Within ML-DFT-r2SCAN, Y₇Al₅Si₂O₂₂ (P1̄) is found to have a refractive index n of 1.89.

C₂H₆AlBr₃Te (P1̄) was studied in ML-r2SCAN with spin–orbit coupling, where its CB spin splitting equals 0.0 meV.

Am2Ti2O5S2 (I4/mmm) was studied in ML-DFT-r2SCAN, where its reflectance (λ = 450 nm) equals 22.6 %.

Hf₂Pt₂GaBi (I4̄2d) was studied in ML-DFT-r2SCAN, where its bulk modulus of elasticity equals 143 GPa.

YScAu (I4mm) was studied in ML-DFT-r2SCAN, where its bulk modulus of elasticity equals 76 GPa.

Mn₂(SeO₄)₃ (R3̄) (at 300 K) was studied in ML-r2SCAN+U, where its frequency below which phonons contribute 50% of κ_L equals 41.2 1/cm.

Within ML-r2SCAN shifted to the HSE06 gap, Co(ClO₃)₂ (R3̄) is found to have an optical anisotropy Δn (589 nm) of 0.062.

Si2RuIn (P4/mmm) was studied in ML-DFT-r2SCAN, where its mass density equals 6.71 g/cm3.

Ba₂ZrSe₄ (P2₁/m) was studied in ML-r2SCAN+rVV10 shifted to the HSE06 gap, where its E_onset (direct absorption, α = 10/μm) equals 3.40 eV.

RhTaCo₄ (F4̄3m) was studied in ML-DFT-r2SCAN, where its largest sphere-integrated spin magnetisation equals 1.88 μ_B.

Within ML-r2SCAN+U, MnIn₂CrO₆ (P1) is found to have a largest sphere-integrated spin magnetisation of 3.26 μ_B.

Ba9La2Ti12O36 (P3m1) was studied in ML-DFT-r2SCAN, where its minimal lattice thermal conductivity (k_min) equals 1.41 W m⁻¹ K⁻¹.